Q: What does ML-r2SCAN give for Ni3Sc (space group R-3m)?
A: The largest atomic moment is 0.31 μB.